Estimated by a model fitted to DFT

| compound | symmetry | case | method | binding energy (positive if they attract) (Fermi level at the valence band's top) [eV] |
|---|---|---|---|---|
| 4H-SiC | P63mc | Cl on C's site next to interstitial Mn | estimated HSE06 | -2.62 |